A fitted model's guesses (not calculations).

| formula | space group | method | G-modulus [GPa] |
|---|---|---|---|
| NbFeCo4Au2 | P42/mcm | ML-DFT (r2SCAN) | 64 |
| Zr8Ni3 | C2/m | ML-DFT (r2SCAN) | 35.2 |
| SrZn4Ga5 | P4/mmm | ML-DFT (r2SCAN) | 23.3 |
| RbZn3Se | R-3m | ML-r2SCAN+rVV10 | 13.9 |
| Be4GeC3 | I-4m2 | ML-DFT (r2SCAN) | 194 |
| KFeO(CO3) | Pnma | ML-r2SCAN+U | 32.7 |
| Zr4V2H11Ir2 | P4/ncc | ML-DFT (r2SCAN) | 71 |
| Sn3Al5Si | P-62m | ML-DFT-PBEsol | 17.1 |